Estimates from a network trained on simulations for possibly hypothetical materials (not first-principles results).

Calculations on Ba dissolved in W at 500 K with ML-r²SCAN yield a Gibbs free energy of grain boundary segregation of -3.08 eV.
With ML-r²SCAN, we obtain for K dissolved in Au at 450 K a Gibbs free energy of grain boundary segregation of -1.02 eV.
Calculations on F dissolved in Pt at 700 K with ML-r²SCAN yield a Gibbs free energy of grain boundary segregation of -0.61 eV.
With ML-r²SCAN, we obtain for Mg dissolved in Co at 650 K a Gibbs free energy of grain boundary segregation of -0.52 eV.
Calculations on Te in Al at 900 K with ML-r²SCAN yield a Gibbs free energy of grain boundary segregation of -1.07 eV.
With ML-r²SCAN, we obtain for Au dissolved in Cu at 650 K a Gibbs free energy of grain boundary segregation of -0.33 eV.
Calculations on I dissolved in Ir at 600 K with ML-r²SCAN yield a Gibbs free energy of grain boundary segregation of -1.80 eV.
Calculations on P dissolved in Co at 450 K with ML-r²SCAN yield a Gibbs free energy of grain boundary segregation of -0.90 eV.
Calculations on Mg in Ta at 600 K with ML-r²SCAN yield a Gibbs free energy of grain boundary segregation of -0.64 eV.
Calculations on Cd in Au at 650 K with ML-r²SCAN yield a Gibbs free energy of grain boundary segregation of -0.23 eV.
With ML-r²SCAN, we obtain for yttrium in hexagonal close-packed cobalt at 550 K a Gibbs free energy of grain boundary segregation of -1.38 eV.
Calculations on Rh dissolved in Al at 750 K with ML-r²SCAN yield a Gibbs free energy of grain boundary segregation of -0.51 eV.
With ML-r²SCAN, we obtain for Tl dissolved in W at 600 K a Gibbs free energy of grain boundary segregation of -1.89 eV.
Calculations on Hg dissolved in Ru at 550 K with ML-r²SCAN yield a Gibbs free energy of grain boundary segregation of -0.90 eV.
With ML-r²SCAN, we obtain for Zn dissolved in Pt at 700 K a Gibbs free energy of grain boundary segregation of 0.02 eV.
With ML-r²SCAN, we obtain for Pb in Ag at 850 K a Gibbs free energy of grain boundary segregation of -0.28 eV.
Calculations on Se dissolved in Au at 750 K with ML-r²SCAN yield a Gibbs free energy of grain boundary segregation of -0.45 eV.
Calculations on Au dissolved in Cu at 850 K with ML-r²SCAN yield a Gibbs free energy of grain boundary segregation of -0.32 eV.
Calculations on Zr in Ru at 500 K with ML-r²SCAN yield a Gibbs free energy of grain boundary segregation of -0.66 eV.
Calculations on I dissolved in Ag at 450 K with ML-r²SCAN yield a Gibbs free energy of grain boundary segregation of -0.67 eV.
With ML-r²SCAN, we obtain for Zn dissolved in Ru at 550 K a Gibbs free energy of grain boundary segregation of -0.47 eV.
Calculations on Ru dissolved in Ir at 600 K with ML-r²SCAN yield a Gibbs free energy of grain boundary segregation of -0.07 eV.
With ML-r²SCAN, we obtain for Li dissolved in Cu at 650 K a Gibbs free energy of grain boundary segregation of -0.24 eV.
With ML-r²SCAN, we obtain for F dissolved in Ag at 600 K a Gibbs free energy of grain boundary segregation of -0.61 eV.